MnIn4GeAu13 (space group P4/mmm) by ML-r2SCAN → imaginary part of the interband dielectric function at 3 eV 8.1
Ta3Te (space group Immm) by ML-r2SCAN → wavelength of the dip in R(λ) 464 nm